Neither calculated nor measured, every value below is a machine-learned model's estimate of what the named method would find. Some random noise has been added.

ML-HSE06 puts the complex binding energy (sum of the two neutral formation energies minus that of the neutral pair) for interstitial S in the first coordination shell of Zr substituting for Ge in SiGe, ordered as zinc blende (the real alloy is random) at 2.21 eV.
With the ML-HSE06 functional, the defect binding energy (pair and separate parts all uncharged, positive means bound) for Sr at a site normally held by Ge as a nearest neighbour of Hf at an interstitial site in SiGe, ordered as zinc blende (the real alloy is random) works out to 2.9 eV.
What does ML-HSE06 give for the cumulative binding energy of a monovacancy with one Sn and one Al substituted in its first shell in silicon (remark: all defects neutral)? 2.5 eV.
The ML-HSE06 binding energy (drop in energy from two distant neutral defects to one neutral pair) for Mo on a host lattice site immediately neighbouring a single Fe interstitial in Si is about 1.8 eV.
ML-HSE06 puts the binding energy (drop in energy from two distant neutral defects to one neutral pair) for the Br_Ge substitutional defect and a single Zr atom replacing Ge in adjacent positions in the SiGe, ordered as zinc blende (the real alloy is random) lattice at 1.4 eV.
In the ML-HSE06 description of the Sb_Si substitutional defect and substitutional Pd in adjacent positions in the Si (Fd-3m) lattice (remark: all defects neutral), the defect-pair binding energy is about 1.4 eV.
Method: ML-HSE06; property: binding energy (energy released when two neutral defects form a neutral pair); structure: the 1NN complex of interstitial O with a single Si atom replacing Ge in Ge (Fd-3m); value: 0.8 eV.
Result for the C-on-Ge substitution and interstitial Ni in adjacent positions in the germanium lattice, ML-HSE06 level, neutral binding energy (referenced to the two isolated neutral defects, positive if pairing is favoured): 0.61 eV.
